# Surrogate-model predictions for real and hypothetical materials

YHf2Co2 (F222) by ML-r2SCAN -> plasma energy 2.24 eV